Values estimated by a neural network for real and hypothetical materials (not calculations):

interface between Cr(110) and OsO2(110) (rutile structure) / ML-r2SCAN+rVV10 / spacing: 1.15 Å